Estimates for ideal, clean interfaces

When PtP₂(100) [Pa-3] deposited on CsPbBr₃(010) [Pnma] is calculated with ML-estimated r²SCAN+rVV10, the ideal work of separation is 0.6 J/m2. We ran ML-estimated r²SCAN+rVV10 on CoGa(110) [Pm-3m] deposited on CaZn₂As₂(0001) [P-3m1] (remark: this method failed a lab check: work of separation) and found that its ideal work of separation is 1.4 J/m2. When Nb₅Se₄(100) [I4/m] deposited on Y₂BiO₂(101) [I4/mmm] is calculated with ML-estimated r²SCAN+rVV10, the ideal work of separation is 0.42 J/m2. When Tb(0001) [P6₃/mmc] deposited on Sr₂PdO₃(001) [Immm] is calculated with ML-estimated r²SCAN+rVV10 (remark: this method failed a lab check: work of separation), the ideal work of separation is 1.86 J/m2. When R-3m PdCoO2(01-12) on Pm-3n Mo3Ga(110) is calculated with ML-estimated r²SCAN+rVV10, the ideal work of separation is 3.15 J/m2. We ran ML-estimated r²SCAN+rVV10 on PbI₂(0001) [P6₃mc] [4H polytype] deposited on MgTiO₃(0001) [R-3] and found that its ideal work of separation is 0.3 J/m2. When Mo(100) [Im-3m] deposited on Co₂Al₉(101) [P2₁/c] is calculated with ML-estimated r²SCAN+rVV10, the ideal work of separation is 4.47 J/m2. We ran ML-estimated r²SCAN+rVV10 on Cr(111) [Im-3m] deposited on Sr₃SnO(100) [Pm-3m] and found that its ideal work of separation is 1.8 J/m2. When Cmcm ScGe(001) on Cmcm CsCuO(110) is calculated with ML-estimated r²SCAN+rVV10 (remark: this method failed a lab check: work of separation), the ideal work of separation is 0.48 J/m2. We ran ML-estimated r²SCAN+rVV10 on LaScO₃(001) [Pnma] deposited on GdScO₃(001) [Pnma] and found that its ideal work of separation is 3.25 J/m2. When W₂C(010) [Pbcn] deposited on YIr₂(111) [Fd-3m] is calculated with ML-estimated r²SCAN+rVV10, the ideal work of separation is 4.44 J/m2. We ran ML-estimated r²SCAN+rVV10 on P63/mmc CuS(0001) on Amm2 BaTiO3(010) (remark: this method failed a lab check: work of separation) and found that its ideal work of separation is 0.73 J/m2. When CoGa(111) [Pm-3m] deposited on MnPS₃(001) [C2/m] is calculated with ML-estimated r²SCAN+rVV10 (remark: this method failed a lab check: work of separation), the ideal work of separation is 1.43 J/m2. We ran ML-estimated r²SCAN+rVV10 on Sc(0001) bonded to O-ended PdCoO₂(0001) (remark: this method has passed no lab check, and failed one on pairs that react) and found that its ideal work of separation is 6.62 J/m2. When Ba(110) bonded to TiSi(001) is calculated with ML-estimated r²SCAN+rVV10 (remark: this method has passed no lab check, and failed one on pairs that react), the ideal work of separation is 1.55 J/m2. When LaCuOSe(101) [P4/nmm] deposited on MoO₃(100) [Pnma] is calculated with ML-estimated r²SCAN+rVV10, the ideal work of separation is 0.74 J/m2. We ran ML-estimated r²SCAN+rVV10 on MoP(10-11) [P-6m2] deposited on Pt₂Ge₃(100) [Pnma] and found that its ideal work of separation is 2.94 J/m2. When Ho(10-10) [P6₃/mmc] deposited on MgAu(110) [Pm-3m] is calculated with ML-estimated r²SCAN+rVV10, the ideal work of separation is 2.31 J/m2. When LaOF(101) [P4/nmm] deposited on SrSi₆N₈(010) [Imm2] is calculated with ML-estimated r²SCAN+rVV10, the ideal work of separation is 1.86 J/m2. When AgInS₂(101) [I-42d] deposited on ScNiBi(110) [F-43m] is calculated with ML-estimated r²SCAN+rVV10, the ideal work of separation is 1.54 J/m2. When VP(10-10) [P6₃/mmc] deposited on LaYO₃(100) [Pnma] is calculated with ML-estimated r²SCAN+rVV10 (remark: this method failed a lab check: work of separation), the ideal work of separation is 0.9 J/m2. When Im-3m Mo(110) on P-31c Ti6O(0001) is calculated with ML-estimated r²SCAN+rVV10, the ideal work of separation is 5.58 J/m2. When Ir(001) bonded to rutile-type TiO₂(101) is calculated with ML-estimated r²SCAN+rVV10 (remark: this method failed a lab check: a work of adhesion's change between two substrates), the ideal work of separation is 2.06 J/m2. When TiSi(001) [Pnma] deposited on Ir₄Si₅(100) [P2₁/m] is calculated with ML-estimated r²SCAN+rVV10, the ideal work of separation is 2.93 J/m2.